Machine-learning estimates, not calculations

{"compound": "cubic Cu3Au (111)/hexagonal PbI2 (0001)", "method": "ML-estimated r²SCAN+rVV10", "remark": "this method failed a lab check: work of separation", "work of separation (WoS) [J m⁻²]": 0.4}
{"compound": "hexagonal Hf (10-10)/β-Mo2N (001)", "method": "ML-estimated r²SCAN+rVV10", "work of separation (WoS) [J m⁻²]": 4.1}
{"compound": "I4/mmm TiAl3(001) on Ibam Ti6Ge5(010)", "method": "ML-estimated r²SCAN+rVV10", "work of separation (WoS) [J m⁻²]": 3.4}
{"compound": "orthorhombic ZrPtGe (100)/zircon-type HfSiO4 (101)", "method": "ML-estimated r²SCAN+rVV10", "remark": "this method failed a lab check: work of separation", "work of separation (WoS) [J m⁻²]": 2.2}
{"compound": "hexagonal Sm (0001)/cubic Nb3Sn (111)", "method": "ML-estimated r²SCAN+rVV10", "work of separation (WoS) [J m⁻²]": 2.9}
{"compound": "MoSi-terminated Mo3Si (001) with a Cu3Au (111) overlayer", "method": "ML-estimated r²SCAN+rVV10", "remark": "this method has passed no lab check, and failed one on pairs that react", "interfacial cleavage energy [J m⁻²]": 3.5}
{"compound": "I41/amd Sn(110) on Pm-3m MgAg(111)", "method": "ML-estimated r²SCAN+rVV10", "work of separation (WoS) [J m⁻²]": 1.7}
{"compound": "hexagonal Dy (10-10)/orthorhombic ZnGeN2 (010)", "method": "ML-estimated r²SCAN+rVV10", "remark": "this method failed a lab check: work of separation", "work of separation (WoS) [J m⁻²]": 3.1}
{"compound": "PdCoO2 (01−12) with a Ga (010) overlayer", "method": "ML-estimated r²SCAN+rVV10", "remark": "this method has passed no lab check, and failed one on pairs that react", "interfacial cleavage energy [J m⁻²]": 2.2}
{"compound": "orthorhombic FeAl3Si2 (001)/B2 HoMg (100)", "method": "ML-estimated r²SCAN+rVV10", "work of separation (WoS) [J m⁻²]": 3.1}
{"compound": "cubic Nb3Ge (100)/chalcopyrite CuBS2 (101)", "method": "ML-estimated r²SCAN+rVV10", "remark": "this method failed a lab check: work of separation", "work of separation (WoS) [J m⁻²]": 2.7}
{"compound": "I4/mmm NbGa3(001) on I-42d CuInS2(110)", "method": "ML-estimated r²SCAN+rVV10", "remark": "this method failed a lab check: work of separation", "work of separation (WoS) [J m⁻²]": 1.4}
{"compound": "hexagonal TaSi2 (10-11)/fcc Pb (111)", "method": "ML-estimated r²SCAN+rVV10", "work of separation (WoS) [J m⁻²]": 1.7}
{"compound": "cubic PdCu3 (100)/α-Pa (101)", "method": "ML-estimated r²SCAN+rVV10", "work of separation (WoS) [J m⁻²]": 4}
{"compound": "orthorhombic HfTe5 (010)/α-GaGeTe (0001)", "method": "ML-estimated r²SCAN+rVV10", "remark": "this method failed a lab check: work of separation", "work of separation (WoS) [J m⁻²]": 0.2}
{"compound": "hexagonal Sc5Si3 (0001)/cubic AlAs (111)B", "method": "ML-estimated r²SCAN+rVV10", "remark": "this method failed a lab check: work of separation", "work of separation (WoS) [J m⁻²]": 2.4}
{"compound": "hexagonal Mo2GaC (0001)/cubic NbO (110)", "method": "ML-estimated r²SCAN+rVV10", "work of separation (WoS) [J m⁻²]": 2.6}
{"compound": "orthorhombic ScSi (010)/cubic HfO2 (110)", "method": "ML-estimated r²SCAN+rVV10", "remark": "this method failed a lab check: work of separation", "work of separation (WoS) [J m⁻²]": 2.2}
{"compound": "hexagonal TaS2 (0001)/orthorhombic RuSb2 (010)", "method": "ML-estimated r²SCAN+rVV10", "remark": "this method failed a lab check: work of separation", "work of separation (WoS) [J m⁻²]": 0.9}
{"compound": "Ta-terminated tungsten carbide-structured TaN (0001) with a Mo (110) overlayer", "method": "ML-estimated r²SCAN+rVV10", "remark": "this method has passed no lab check, and failed one on pairs that react", "interfacial cleavage energy [J m⁻²]": 6.5}
{"compound": "δ-NbN (100)/TiSi2 (021) [Cmcm]", "method": "ML-estimated r²SCAN+rVV10", "work of separation (WoS) [J m⁻²]": 1.7}
{"compound": "tetragonal ZrH2 (101)/cubic Ir (110)", "method": "ML-estimated r²SCAN+rVV10", "work of separation (WoS) [J m⁻²]": 4.1}
{"compound": "antifluorite Na2O (110)/orthorhombic Ca3SiO (100)", "method": "ML-estimated r²SCAN+rVV10", "work of separation (WoS) [J m⁻²]": 1.3}
{"compound": "cubic GaAs (111)A/rhombohedral NaHoS2 (0001)", "method": "ML-estimated r²SCAN+rVV10", "work of separation (WoS) [J m⁻²]": 0.6}
{"compound": "tetragonal Zr2Ni (101)/tetragonal CoSn2 (101)", "method": "ML-estimated r²SCAN+rVV10", "work of separation (WoS) [J m⁻²]": 3.4}
{"compound": "cubic CdTe (110)/tetragonal CuGaS2 (110)", "method": "ML-estimated r²SCAN+rVV10", "work of separation (WoS) [J m⁻²]": 0.2}
{"compound": "hexagonal Cd (0001)/L12 ScRh3 (111)", "method": "ML-estimated r²SCAN+rVV10", "work of separation (WoS) [J m⁻²]": 2.6}
{"compound": "cubic BP (110)/tetragonal Cs2HgO2 (001)", "method": "ML-estimated r²SCAN+rVV10", "work of separation (WoS) [J m⁻²]": 0.4}
{"compound": "cubic Fe (110)/tetragonal Nb3Si (110)", "method": "ML-estimated r²SCAN+rVV10", "work of separation (WoS) [J m⁻²]": 4.9}
{"compound": "Pm-3m LaPb3(100) on Im-3m Ta(100)", "method": "ML-estimated r²SCAN+rVV10", "work of separation (WoS) [J m⁻²]": 2.2}
{"compound": "Cmcm BaPd(010) on Pm-3m PrHg(100)", "method": "ML-estimated r²SCAN+rVV10", "work of separation (WoS) [J m⁻²]": 1.2}
{"compound": "monoclinic CoGe (100)/trigonal HfSe2 (0001)", "method": "ML-estimated r²SCAN+rVV10", "remark": "this method failed a lab check: work of separation", "work of separation (WoS) [J m⁻²]": 0.6}